Estimated by a model fitted to DFT

{"formula": "wurtzite BeO", "sg": "P6_3mc", "case": "pair made of a missing O atom and a Sc dopant on a Be site (v_O–Sc_Be)", "xc": "ML-HSE06", "remark": "shallow levels aren't counted", "transition level above valence band (+1/0) [eV]": 6.22}
{"formula": "N2 O1 Si2", "sg": "Cmc2_1", "case": "pair made of the H interstitial and a missing N atom (H_i–v_N)", "xc": "estimated HSE06", "remark": "shallow levels aren't counted", "transition level above valence band (0/-2) [eV]": 5.37}
{"formula": "anatase TiO2", "case": "pair made of an O-on-Ti antisite defect and a C dopant on an O site (O_Ti–C_O)", "xc": "ML-HSE06", "remark": "shallow levels aren't counted", "transition level above valence band (+4/+2) [eV]": 2.71}
{"formula": "InGaZnO4", "sg": "P2/m", "case": "Li on Zn's site next to Y on Ga's site, an ordered alloy", "xc": "surrogate HSE06", "remark": "shallow levels aren't counted", "transition level above valence band (0/-1) [eV]": 0.69}
{"formula": "indium phosphide (InP)", "case": "pair made of a Se dopant on a P site and an As dopant on an In site (Se_P–As_In)", "xc": "ML-HSE06", "remark": "shallow levels aren't counted", "transition level above valence band (+2/+1) [eV]": 0.02}
{"formula": "ordered Hf0.5Zr0.5O2", "sg": "Pc", "case": "pair made of a Si dopant on a Zr site and an In dopant on a Hf site (Si_Zr–In_Hf), ordered arrangement of the alloy atoms", "xc": "ML-predicted HSE06", "remark": "shallow levels aren't counted", "transition level above valence band (+2/+1) [eV]": 0.45}
{"formula": "wurtzite AlN", "sg": "P63mc", "case": "O on N's site next to Sn on Al's site", "xc": "estimated HSE06", "remark": "shallow levels aren't counted", "transition level above valence band (0/-2) [eV]": 5.26}
{"formula": "alpha-quartz SiO2", "sg": "P3221", "case": "O on Si's site next to interstitial Na", "xc": "ML-estimated HSE06", "remark": "shallow levels aren't counted", "transition level above valence band (-1/-2) [eV]": 7.52}
{"formula": "4H-SiC", "case": "pair made of the Fe interstitial and a Be dopant on a Si site (Fe_i–Be_Si)", "xc": "ML-predicted HSE06", "remark": "shallow levels aren't counted", "transition level above valence band (+1/0) [eV]": 0.53}
{"formula": "CaF2", "sg": "Fm-3m", "case": "Mn on Ca's site next to Na on Ca's site", "xc": "ML-estimated HSE06", "remark": "shallow levels aren't counted", "transition level above valence band (-1/-2) [eV]": 7.53}
{"formula": "Si", "case": "pair made of the Fe interstitial and substitutional Zn (Fe_i–Zn_Si)", "xc": "estimated HSE06", "remark": "shallow levels aren't counted", "transition level above valence band (+1/0) [eV]": 0.15}
{"formula": "monoclinic ZrO2", "sg": "P2_1/c", "case": "pair made of an Y dopant on a Zr site and a Mo dopant on a Zr site (Y_Zr–Mo_Zr)", "xc": "surrogate HSE06", "remark": "shallow levels aren't counted", "transition level above valence band (-1/-2) [eV]": 4.71}